Crystal, Symmetry, System, Functional, E_form [eV]
orthorhombic Ag₂MgSnTe₂Se₂, "Fmm2, #42", "neutral silver vacancy, Ag-rich", ML-r2SCAN+rVV10, 0.33
orthorhombic CaY₄AgSiH, "Fmmm, #69", "neutral hydrogen vacancy, H-rich", ML-DFT (PBEsol), 1.62
trigonal magnesium tantalate (MgTa₂O₆), "P3̄1m, #162", "neutral magnesium vacancy, Mg-rich", ML-DFT (r2SCAN), 10.26
monoclinic calcium magnesium metasilicate (CaMgSi₂O₆), "C2/c, #15", "neutral silicon vacancy, Si-rich", ML-DFT (r2SCAN), 12.38
monoclinic Sr₂P₂Se₆, "P2₁/c, #14", "neutral strontium vacancy, Sr-rich", ML-DFT (r2SCAN), 7.57
orthorhombic trirubidium phosphate (Rb₃PO₄), "Pmmn, #59", "neutral oxygen vacancy, O-rich", ML-DFT (r2SCAN), 5.07
tetragonal tantalum nickel germanide (Ta₃₃Ni₇Ge₈), "I422, #97", "neutral tantalum vacancy, Ta-rich", ML-DFT (r2SCAN), 0.74
orthorhombic intermetallic HfAlZn, "Cmcm, #63", "neutral zinc vacancy, Zn-rich", ML-DFT (r2SCAN), 1.59
Ca3Zn2Ge2, Immm, "neutral Ca vacancy, Ca-rich", ML-DFT (r2SCAN), 2.24
CaTiNi2Pr4, I4/mmm, "neutral Ni vacancy, Ni-rich", ML-DFT (r2SCAN), 1.01
monoclinic tantalum chromium nitride (Ta₃Cr₅N₈), "Pm, #6", "neutral nitrogen vacancy, N-rich", ML-DFT (r2SCAN), 1.67
orthorhombic DySbSe₃, "Pnma, #62", "neutral antimony vacancy, Sb-rich", ML-r2SCAN+rVV10, 2.39
cubic Nb₃Sb₂Te₅, "I4̄3m, #217", "neutral antimony vacancy, Sb-rich", ML-r2SCAN+rVV10, 2.52
trigonal cadmium gallium aluminum oxide (CdGa₃₂Al₃O₃₆), "P3m1, #156", "neutral oxygen vacancy, O-rich", ML-DFT (r2SCAN), 3.67
orthorhombic niobium vanadium oxide (NbVO₅), "Pnma, #62", "neutral niobium vacancy, Nb-rich", ML-DFT (r2SCAN), 14.83
orthorhombic yttrium(III) sulfide (Y₂S₃), "Pnma, #62", "neutral sulfur vacancy, S-rich", ML-DFT (r2SCAN), 3.22